These calculated values have been blurred a little, so none is exact.

For a complex of F replacing O and Y replacing La (F(O)–Y(La)) in hexagonal lanthanum oxide (P-3m1), the metastable charge-state transition level (+/0) referenced to the VBM at the approximate r2SCAN meta-GGA level of theory is about 4.2 eV.
Evaluating the valence band offset Ev(GeF2) − Ev(CaCO3) for GeF2(100) on a CaCO3(10-14) substrate with approximate r2SCAN+rVV10 with HSE06 band edges gives 0.73 eV.
Here the segregation energy relative to bulk silicon for Si0.5Ge0.5 on (111) Si with In substitution for either Ge or Si at the interface (2D concentration of 0.65×10¹⁴ atoms per cm²) (remark: the alloy is an ordered stand-in) is given by approximate r2SCAN meta-GGA as -0.16 eV.
In approximate r2SCAN meta-GGA, the segregation energy relative to bulk germanium associated with substitutional Pb on Ge or Si sites at the Si0.5Ge0.5/Ge(001) interface (2D concentration of 0.78×10¹⁴ atoms per cm²) (remark: the alloy is an ordered stand-in) is -0.04 eV.
Property: barrier to long-range migration in three dimensions; system: vacancy-assisted diffusion of substitutional Zn on Ga sites in zincblende gallium antimonide (F-43m, q = -4) (remark: The guest and the vacancy have formal charges of one sign, so they may repel, and be kept together only by the definition); approximate HSE06 hybrid DFT value: about 2.22 eV.
